These calculated values have been blurred a little, so none is exact.

Based on approximate r2SCAN+rVV10 with HSE06 band edges, the electron barrier from the lower sheet into the upper for monolayer SnSe<sub>2</sub> stacked on monolayer GeH (remark: unreliable, as it has next to no gap) is estimated at -1.7 eV.
Turning to monolayer WSe<sub>2</sub> stacked on monolayer GaSe, the approximate r2SCAN+rVV10 with HSE06 band edges electron barrier from the lower sheet into the upper amounts to 0.62 eV.
The table lists the approximate r2SCAN+rVV10 with HSE06 band edges electron barrier from the lower sheet into the upper for monolayer SnS stacked on monolayer PbBi<sub>2</sub>Te<sub>4</sub> as about 2.14 eV.
As for Bi2Te3 on Sb2Te3, the electron barrier from the lower sheet into the upper with approximate r2SCAN+rVV10 with HSE06 band edges comes out at about -0.71 eV.
The approximate r2SCAN+rVV10 with HSE06 band edges number for the electron barrier from the lower sheet into the upper of monolayer WS<sub>2</sub> stacked on monolayer SnSe is about -0.31 eV.
Evaluating the electron barrier from the lower sheet into the upper for monolayer W<sub>0.25</sub>Mo<sub>0.75</sub>Te<sub>2</sub> stacked on monolayer HfS<sub>2</sub> (remark: unreliable, as it has next to no gap) with approximate r2SCAN+rVV10 with HSE06 band edges gives 0.84 eV.
Turning to monolayer Sb<sub>2</sub>Te<sub>3</sub> stacked on monolayer BiBrTe, the approximate r2SCAN+rVV10 with HSE06 band edges electron barrier from the lower sheet into the upper amounts to 0.09 eV.
Method: approximate r2SCAN+rVV10 with HSE06 band edges; property: electron barrier from the lower sheet into the upper; structure: monolayer HfSe<sub>2</sub> stacked on monolayer BiClTe; value: about -0.59 eV.
The table lists the approximate r2SCAN+rVV10 with HSE06 band edges electron barrier from the lower sheet into the upper for ZrSeS on Mo0.75W0.25Se2 as about -0.97 eV.
Modelling PtSe2 on SnSb2Te4 with approximate r2SCAN+rVV10 with HSE06 band edges, one finds that the electron barrier from the lower sheet into the upper is 0.55 eV.
In the approximate r2SCAN+rVV10 with HSE06 band edges description of monolayer ScOBr stacked on monolayer SnO, the electron barrier from the lower sheet into the upper is about -1.3 eV.
Approximate r2SCAN+rVV10 with HSE06 band edges electron barrier from the lower sheet into the upper for monolayer SnS<sub>2</sub> stacked on monolayer BiTeBr: about 0.6 eV.
